Crystal; Symmetry; Case; Method; Remark; Ionisation energy [eV]
Ca₃SiO₄I₂; P1̄; (2 2 1) face, from the bulk band edges; ML-HSE06 hybrid DFT; -; 6.45
Ra₂ScNbO₆; Fm3̄m; (3 1 1) face, from the bulk band edges; ML-r2SCAN meta-GGA; -; 5.29
Cd₃Hg₃Te₂Se₄; P1̄; (1 1 1) face, from the bulk band edges; ML-HSE06 hybrid DFT; -; 5.68
ZnCu2(GdO3)2; I4/mcm; (101) surface, from the bulk band edges; ML-r2SCAN meta-GGA; -; 4.77
NaTlBiP₅O₁₆; P1̄; (1 0 0) face, from the bulk band edges; ML-HSE06 hybrid DFT; -; 8.84
Rb₅DyO₄; Pmmn; (1 1 2) face, from the bulk band edges; ML-r2SCAN meta-GGA; 4f levels left out; 2.16
RbUO₃F; P2₁/m; (1 0 1̄) face, from the bulk band edges; ML-HSE06 hybrid DFT; -; 7.00
Li₃B₄O₆N; Cc; (2 0 1̄) face, from the bulk band edges; ML-r2SCAN meta-GGA; -; 6.61